compound	symmetry	system	method	remark	VBM depth below vacuum [eV]
TlNaCu6S4	C2/m	(201) face	ML-r2SCAN+rVV10	-	4.27
Mg2HfSnO6	R3	(10-14) surface	ML-r2SCAN+U	-	6.48
Pr3NbTeI6O6	P63/m	(20-21) surface	ML-r2SCAN+rVV10	4f levels left out	5.94
LuZrSbO6	P212121	(011) face	ML-DFT-r2SCAN	-	6.44
MgTiF5	C2/c	(11-2) face	ML-DFT-r2SCAN	-	4.74
Cs2SrSn	Pmmn	(011) surface	ML-DFT-r2SCAN	-	1.80
CsK9Rb3Na3Se8	P-1	(1-10) face	ML-DFT-r2SCAN	-	3.03
Ca3GeO	Pnma	(210) face	ML-r2SCAN+rVV10	-	2.39